Approximate values from a learned model for materials that may not exist.

Crystal & Symmetry & Functional & Hole mass [m₀] \\
\hline
COY₂ & I4̄2d & ML-DFT-r2SCAN & 0.68 \\